Surrogate-model predictions

formula  functional  remark  interfacial work of separation [J/m2]
C49 ZrSi$_{2}$ (021) deposited on β-Co (100)  surrogate r²SCAN+rVV10  -  3.9
Cmcm TiSi2(010) on Pm-3n Mo3Si(110)  surrogate r²SCAN+rVV10  -  4.7
cubic ZnS (110) deposited on tetragonal BaWO$_{4}$ (001)  surrogate r²SCAN+rVV10  -  0.5
Pm-3m VIr3(111) on P42/mnm SnO2(110)  surrogate r²SCAN+rVV10  this method failed a lab check: work of separation  1.8